According to ML-r2SCAN with HSE06 band edges, the point defect N_O in Mg3TeO6 (magnesium orthotellurate) (R-3, rhombohedral) (remark: further charges may be stable) has an ε(0/−1) − Ev of 2.76 eV.
According to ML-r2SCAN with HSE06 band edges, As on S's site in CuBSeS (Cc) (remark: further charges may be stable) has an ε(0/−1) − Ev of 0.74 eV.
According to ML-HSE, the point defect V_O in C9H15GdO12 (Cc, monoclinic) (remark: further charges may be stable) has an ε(0/−1) − Ev of 5.24 eV.
At the ML-DD-RSH-CAM level, the point defect V_Cu in Cu2MgGeTe4 (I-42m, tetragonal) (remark: further charges may be stable) shows an ε(0/−1) − Ev of 0.02 eV.